Surrogate-model predictions

When Ir (001) on a Li2O (111) substrate is calculated with ML-estimated r2SCAN+rVV10 (remark: this method failed a lab check: a work of adhesion's change between two substrates), the work of separation is 1.06 J/m2.